Approximate values from a learned model for possibly hypothetical materials (not simulated directly).

We ran ML-r2SCAN+rVV10 on tetragonal GeO2(110) on a tetragonal BiOCl(001) substrate (remark: this method failed a lab check) and found that its work of separation W_sep is 0.26 J m-2. We ran ML-r2SCAN+rVV10 on monoclinic V2O5(001) on a rhombohedral CuInO2(01-12) substrate (remark: this method failed a lab check) and found that its work of separation W_sep is 0.76 J m-2. When cubic CdTe(110) on a rhombohedral MoS2(0001) substrate, coincidence cell 2 is calculated with ML-r2SCAN+rVV10 (remark: this method failed a lab check), the work of separation W_sep is 0.21 J m-2. When orthorhombic BaZnF4(010) on a cubic Si(110) substrate is calculated with ML-r2SCAN+rVV10 (remark: this method failed a lab check), the work of separation W_sep is 0.71 J m-2. When P3121 GeO2(10-10) on P-31m SrSb2O6(10-11) is calculated with ML-r2SCAN+rVV10 (remark: this method failed a lab check), the work of separation W_sep is 1.91 J m-2. When I41/amd YSi2(001) on I41/amd HfSiO4(110), fit 2 is calculated with ML-r2SCAN+rVV10 (remark: this method failed a lab check), the work of separation W_sep is 0.63 J m-2. When P213 RhSi(111) on Cmc21 Sr2Nb2O7(010) is calculated with ML-r2SCAN+rVV10 (remark: this method failed a lab check), the work of separation W_sep is 1.17 J m-2. When tetragonal K2HgO2(001) on a cubic Ge(110) substrate, coincidence cell 3 is calculated with ML-r2SCAN+rVV10 (remark: this method failed a lab check), the work of separation W_sep is 0.25 J m-2. When tetragonal SnO(001) on a B1 LuN(100) substrate is calculated with ML-r2SCAN+rVV10 (remark: this method failed a lab check), the work of separation W_sep is 0.45 J m-2. We ran ML-r2SCAN+rVV10 on cubic InP(110) on a monoclinic TaON(100) substrate (remark: this method failed a lab check) and found that its work of separation W_sep is 0.74 J m-2. When trigonal MgCl2(0001) on a Nowotny–Juza LiZnP(110) substrate is calculated with ML-r2SCAN+rVV10 (remark: this method failed a lab check), the work of separation W_sep is 0.21 J m-2. When Pm-3m PrMg(100) on Fm-3m BaSe(100) is calculated with ML-r2SCAN+rVV10 (remark: this method failed a lab check), the work of separation W_sep is 0.76 J m-2. We ran ML-r2SCAN+rVV10 on P-3m1 ZrS2(0001) on P63/mmc MoS2(0001), fit 2 (remark: this method failed a lab check) and found that its work of separation W_sep is 0.30 J m-2. When R-3m KTbS2(0001) on R-3c Al2O3(0001), fit 3 is calculated with ML-r2SCAN+rVV10 (remark: this method failed a lab check), the work of separation W_sep is 0.67 J m-2. When 4H-CdBr2(0001) [4H polytype] on a face-centered cubic Au(111) substrate is calculated with ML-r2SCAN+rVV10 (remark: this method failed a lab check), the work of separation W_sep is 0.44 J m-2. When B1 CdO(100) on a cubic Mg2Ge(111) substrate is calculated with ML-r2SCAN+rVV10 (remark: this method failed a lab check), the work of separation W_sep is 1.37 J m-2. When monoclinic Gd3BiO3(100) on a fcc Cu(111) substrate, coincidence cell 2 is calculated with ML-r2SCAN+rVV10 (remark: this method failed a lab check), the work of separation W_sep is 1.66 J m-2. When orthorhombic CoAsS(120) on a monoclinic ZrSe3(001) substrate is calculated with ML-r2SCAN+rVV10 (remark: this method failed a lab check), the work of separation W_sep is 0.40 J m-2. When P-3m1 Ge2Sb2Te5(0001) on P63/mmc MnTe(10-10) is calculated with ML-r2SCAN+rVV10 (remark: this method failed a lab check), the work of separation W_sep is 0.24 J m-2. When R-3 TiNb3O6(10-11) on P4/mmm BaNb7O9(001) is calculated with ML-r2SCAN+rVV10 (remark: this method failed a lab check), the work of separation W_sep is 1.53 J m-2. When monoclinic HfO2(11-1) on an orthorhombic InPO4(011) substrate is calculated with ML-r2SCAN+rVV10 (remark: this method failed a lab check), the work of separation W_sep is 1.46 J m-2. We ran ML-r2SCAN+rVV10 on P21/c XeF3(010) on Pnnm Ti2Se(010) (remark: this method failed a lab check) and found that its work of separation W_sep is 5.43 J m-2. We ran ML-r2SCAN+rVV10 on rhombohedral perovskite PrAlO3(11-20) on a cubic PtSn2(111) substrate (remark: this method failed a lab check) and found that its work of separation W_sep is 0.75 J m-2. We ran ML-r2SCAN+rVV10 on tetragonal KAlF4(001) on a hexagonal AlN(11-20) substrate (remark: this method failed a lab check) and found that its work of separation W_sep is 0.27 J m-2.